{"compound": "ZrMo2 on GaAs(001)", "method": "ML-r²SCAN", "interface energy per unit area [J/m²]": 0.08}
{"compound": "Na₂S₇Si₂Zn₂", "space_group": "Ama2, No. 40", "method": "ML-r²SCAN", "electronic contribution to the dielectric constant": 4.33}
{"compound": "BaGe₂Li₃", "space_group": "C2/m, No. 12", "system": "(001) surface plane", "method": "ML-r²SCAN", "work function Φ [eV]": 1.91}
{"compound": "orthorhombic Y₃Ge₄(001)/cubic Ar(100) stack, lattice match 2", "method": "ML-r2SCAN+rVV10", "remark": "this method failed a lab check", "W_sep [J/m²]": 0.15}
{"compound": "InPSeZn", "space_group": "R3m, No. 160", "system": "antisite Se on the P sublattice (Se_P)", "method": "ML-HSE06", "remark": "further charges may be stable", "(+/0) level relative to the valence band maximum [eV]": 1.71}
{"compound": "β-AlGa₀.₇₅In₀.₂₅O₃/β-Ga₁.₇₅In₀.₂₅O₃ heterojunction grown on β-Al₀.₂₅Ga₁.₇₅O₃(001)", "method": "an ML model of a dielectric-dependent hybrid + spin-orbit coupling", "remark": "this method failed a lab check", "ΔE_v (β-AlIn₀.₂₅Ga₀.₇₅O₃ relative to β-In₀.₂₅Ga₁.₇₅O₃) [eV]": -0.15}
{"compound": "a-(SiO₂)₀.₆₈₄(Lu₂O₃)₀.₃₁₆", "method": "ML-r2SCAN+rVV10", "remark": "a learned potential made the glass", "mass density ρ_m [g/cc]": 5.64}
{"compound": "Pd(111)/NbN(110) (rock salt structure) interface", "method": "ML-r2SCAN+rVV10", "remark": "this method failed a lab check", "W_sep [J/m²]": 3.70}
{"compound": "BeO₆Sn₂Ta", "space_group": "P2₁/c, No. 14", "method": "ML-r2SCAN+U", "hole effective mass m_p* [m0]": 1.61}
{"compound": "CoWY", "space_group": "Imma, No. 74", "system": "(101) surface plane", "method": "ML-r²SCAN", "work function Φ [eV]": 2.63}
{"compound": "amorphous SiO₂/HfO₂ stack with an oxide layer whose cations are 50% magnesium and 50% aluminum", "method": "ML-r²SCAN", "remark": "a learned potential made the glass; this method failed a lab check; the HfO2 is largely crystalline", "threshold voltage shift ΔV_th [V]": -0.129}
{"compound": "amorphous Si₀.₇In₀.₃O₁.₈₅/Ga₂AsSb heterojunction", "method": "ML-r2SCAN with hybrid band edges", "remark": "a learned potential made the glass; this method failed a lab check", "electron injection barrier [eV]": 1.67}